Machine-learning estimates, not calculations

[surrogate r2SCAN+rVV10] cubic Ir(110) on a rhombohedral RbSmO2(10-14) substrate (remark: this method failed a lab check: work of separation): ideal work of separation (W_sep) = 1.63 J m⁻²
[surrogate r2SCAN+rVV10] face-centered cubic Pt(110) on a tetragonal BaSrTi2O6(100) [perovskite (110)] substrate (remark: this method failed a lab check: work of separation): ideal work of separation (W_sep) = 1.71 J m⁻²
[surrogate r2SCAN+rVV10] R3c BiFeO3(11-20) on I41/amd TiO2(112): ideal work of separation (W_sep) = 1.14 J m⁻²
[surrogate r2SCAN+rVV10] cubic TiN(100) on an orthorhombic BaCl2(100) substrate (remark: this method failed a lab check: work of separation): ideal work of separation (W_sep) = 0.38 J m⁻²
[surrogate r2SCAN+rVV10] α-Ti3SiC2(0001) on a trigonal SrMg2Bi2(0001) substrate (remark: this method failed a lab check: work of separation): ideal work of separation (W_sep) = 2.18 J m⁻²
[surrogate r2SCAN+rVV10] cubic PbTe(110) on a half-Heusler HoNiSb(110) substrate: ideal work of separation (W_sep) = 1.61 J m⁻²
[surrogate r2SCAN+rVV10] P63/mcm Y5Ge3(10-10) on Fm-3m RbH(100) (remark: this method failed a lab check: work of separation): ideal work of separation (W_sep) = 0.86 J m⁻²
[surrogate r2SCAN+rVV10] cubic FeCo(110) on a cubic Nb3Ge(100) substrate: ideal work of separation (W_sep) = 4.15 J m⁻²
[surrogate r2SCAN+rVV10] ζ-Fe2N-type W2C(101) on a tetragonal NbAs(101) substrate: ideal work of separation (W_sep) = 3.99 J m⁻²
[surrogate r2SCAN+rVV10] α-Al(100) on a Mn5Si3-type Y5Si3(10-10) substrate: ideal work of separation (W_sep) = 2.28 J m⁻²
[surrogate r2SCAN+rVV10] cubic SrMg(111) on an α-Al(111) substrate: ideal work of separation (W_sep) = 1.5 J m⁻²
[surrogate r2SCAN+rVV10] 413 MAX phase AlTi4N3(0001) on a cubic Ba3SnO(111) substrate: ideal work of separation (W_sep) = 2.46 J m⁻²
[surrogate r2SCAN+rVV10] hexagonal CrSb(10-10) on a hexagonal Ru(10-10) substrate: ideal work of separation (W_sep) = 3.66 J m⁻²
[surrogate r2SCAN+rVV10] orthorhombic IrSi(101) on a hexagonal LiPd(10-11) substrate: ideal work of separation (W_sep) = 2.86 J m⁻²
[surrogate r2SCAN+rVV10] Pm-3m BaSnO3(110) on Pn-3m Ag2O(110): ideal work of separation (W_sep) = 1.09 J m⁻²
[surrogate r2SCAN+rVV10] hexagonal TaB2(0001) on a tetragonal BiOCl(001) substrate (remark: this method failed a lab check: work of separation): ideal work of separation (W_sep) = 1.16 J m⁻²
[surrogate r2SCAN+rVV10] tetragonal Mo5Ge3(110) on a hexagonal Pt2Ge(10-10) substrate: ideal work of separation (W_sep) = 3.76 J m⁻²
[surrogate r2SCAN+rVV10] α-V3S(100) on an orthorhombic YGe(111) substrate: ideal work of separation (W_sep) = 2.59 J m⁻²
[surrogate r2SCAN+rVV10] P63/mmc Zr(0001) on R-3c Fe2O3(0001) (remark: this method failed a lab check: work of separation): ideal work of separation (W_sep) = 3.57 J m⁻²
[surrogate r2SCAN+rVV10] monoclinic TaSb2(10-1) on a cubic LaN(100) substrate (remark: this method failed a lab check: work of separation): ideal work of separation (W_sep) = 0.99 J m⁻²
[surrogate r2SCAN+rVV10] cubic Laves phase ZrW2(100) on a monoclinic Sr2B2O5(001) substrate (remark: this method failed a lab check: work of separation): ideal work of separation (W_sep) = 1.6 J m⁻²
[surrogate r2SCAN+rVV10] monoclinic NdCuS2(001) on a hexagonal MoS2(0001) substrate: ideal work of separation (W_sep) = 0.26 J m⁻²
[surrogate r2SCAN+rVV10] hexagonal Ho(0001) on an orthorhombic Sr2PdO3(001) substrate (remark: this method failed a lab check: work of separation): ideal work of separation (W_sep) = 2.29 J m⁻²
[surrogate r2SCAN+rVV10] cubic Ta3Al2C(110) on a cubic BaO(100) substrate (remark: this method failed a lab check: work of separation): ideal work of separation (W_sep) = 1.77 J m⁻²